Formula, Symmetry, Case, Method, Remark, Result
Ca2SiO4 (C2S), "Pnma, no. 62", (0 0 1)-oriented surface, ML-r2SCAN, -, surface energy per unit area 1.09 J m-2
Ba2HoBiO6, Fm-3m, -, ML-HSE06, -, high-frequency relative permittivity 4.13
YMgZnAlSe5, "P3m1, no. 156", -, ML-r²SCAN+rVV10, -, r2SCAN-BTE orientationally averaged lattice thermal conductivity at 300 K in the isotopically pure limit 6.0 W/(m K)
ZrSi2(010)/AlSb(110) Schottky contact, -, -, ML-r²SCAN+rVV10 with HSE06 band edges, this method failed a lab check, Φ_Bn 1.08 eV
Sr2Mg3Ir2, "C2/m, no. 12", -, ML-r2SCAN, -, B_0 53 GPa
InAlSnF6, "Cm, no. 8", H interstitial defect, ML-r²SCAN with HSE06 band edges, further charges may be stable, (0/−) CTL above the VBM 2.43 eV
SrPb(VO4)2, "C2/c, no. 15", -, ML-r2SCAN, -, high-frequency relative permittivity 4.13
Ca2PtSnO6, "P21/c, no. 14", "H interstitial defect, in the growth that favours it most", ML-r²SCAN with HSE06 band edges, further charges may be stable, formation energy with the Fermi level at midgap 1.07 eV
Ta11O2, "P1, no. 1", -, ML-r2SCAN, -, B_0 226 GPa
Na6Li6Lu4Tc3O18, "C2/m, no. 12", -, ML-r2SCAN, -, electron effective mass 11.9 m₀
FeBi2Se4, C2/m, -, ML-r²SCAN+rVV10, -, effective hole mass 2.96 m₀
YZnSeS, "P-1, no. 2", -, ML-r2SCAN, -, B_0 55 GPa